Estimates from a network trained on simulations for materials that may not exist (not calculations).

## La5Ca2In (space group Fmm2)
ML-r²SCAN results
plasma frequency: 1.89 eV

## melt-quenched amorphous Mg75N20H5 (ρ = 2.191 g/cm³)
ML-r²SCAN+rVV10 results
remark: a learned potential made the glass
Young's modulus: 67 GPa